Machine-learning estimates, not calculations

According to surrogate HSE06, C on In's site next to Cu on In's site in bixbyite In2O3 has a binding energy of the 0 complex of 1.14 eV.
At the surrogate HSE06 level, Al substituting for Ga next to a Fe interstitial in wurtzite GaN (remark: shallow levels aren't counted) shows a E(+3/+2) − E_VBM of 0.13 eV.
According to ML-estimated HSE06, Sb_C bound to a nearest-neighbour C vacancy with charge -2 in C (Fd-3m) (diamond-cubic) has a diffusion barrier of 9.14 eV.
According to surrogate HSE06, the Fe interstitial, q = +2 in rhombohedral YOF has a long-range migration barrier of 2.06 eV.
According to ML-r2SCAN, interstitial Co with charge 0 in YF3 (Pnma) (orthorhombic) has a diffusion barrier of 0.58 eV.
According to ML-estimated HSE06, a complex of cadmium in place of one gallium atom and a N_As substitution in zinc-blende GaAs (F-43m) has a binding energy, neutral complex from neutral partners of 0.49 eV.
According to ML-predicted HSE06, the nearest-neighbour configuration of Sc at a site normally held by La and the V_La defect in hexagonal La2O3 (remark: shallow levels aren't counted) has a transition level below conduction band (0/-1) of 4.31 eV.
According to ML-HSE06, the nearest-neighbour configuration of the O monovacancy and a single Cu interstitial in α-Al2O3 (R-3c) has an energy released by the reaction v_O(-2) + Cu_i(-1) → v_O–Cu_i(-3) of 2.46 eV.
According to ML-estimated HSE06, an extra Fe atom between lattice sites with In occupying one Hf site as its nearest neighbour in monoclinic HfO2 (remark: shallow levels aren't counted) has a -1/-2 charge-state transition energy above the VBM of 5.49 eV.
At the ML-estimated HSE06 level, a nearest-neighbor pair of an As atom occupying a Si site and an Ag_Si substitution in c-Si (remark: shallow levels aren't counted) shows a ε(+1/0) referenced to the valence band edge of 0.32 eV.
At the estimated r2SCAN level, the +1 state of diffusing Co interstitials in ZnSe (F-43m) (zinc-blende) shows a long-range migration barrier of 0.44 eV.
According to estimated r2SCAN, C(N) diffusing via V(N) [+2] in orthorhombic Si2N2O has a long-range migration barrier of 4 eV.
At the ML-estimated HSE06 level, the Ba_Zr-La_Zr complex in baddeleyite (ZrO2) shows a binding energy (positive if they attract) (Ba_Zr(-2) + La_Zr(-1) → Ba_Zr–La_Zr(-3)) of -0.09 eV.
At the ML-HSE06 level, the Cu interstitial, q = +2 in zinc-blende GaP shows a migration barrier of 0.64 eV.
At the ML-predicted HSE06 level, the V_C-F_i pair in 4H-SiC (P63mc) shows a binding energy (positive if they attract) (v_C(+1) + F_i(-1) → v_C–F_i(0)) of 2.56 eV.
At the ML-HSE06 level, interstitial Cr next to interstitial Cr in zinc-blende AlAs shows a neutral complex dissociation energy of 0.83 eV.
At the ML-estimated HSE06 level, Ca at a site normally held by Zr immediately neighbouring B substituting for Si in zircon, ZrSiO4 shows a neutral complex dissociation energy of 1.17 eV.
According to ML-HSE06, Ga on O's site next to Mg on Zn's site in wurtzite ZnO has a binding energy of the +3 complex of 0.04 eV.
According to ML-HSE06, Sb on Al's site next to interstitial K in wurtzite AlN (remark: shallow levels aren't counted) has a thermodynamic -1/-2 level above the valence band of 5.55 eV.
According to estimated HSE06, P on Ga's site next to Zr on Ga's site in β-Ga2O3 has a binding energy of the neutral pair of 0.4 eV.
At the ML-HSE06 level, a zinc atom occupying a hafnium site beside carbon in place of one oxygen atom in HfSiO4 (I41/amd) shows a binding energy (attraction positive) for C_O(+2) + Zn_Hf(-2) → C_O–Zn_Hf(0) of 3.03 eV.
According to surrogate r2SCAN, S substituting Pt and migrating via a Pt vacancy in fcc Pt has a hopping barrier for long-range diffusion of 0.68 eV.
According to ML-HSE06, Mn atom at an interstitial site [+2] in Sc2O3 (Ia-3) (bixbyite) has an activation energy for migration of 1.17 eV.
At the surrogate HSE06 level, Ge in interstitial configuration in charge state 0 in TiO2 (I41/amd) (anatase) shows a kinetic barrier to long-range diffusion of 1.05 eV.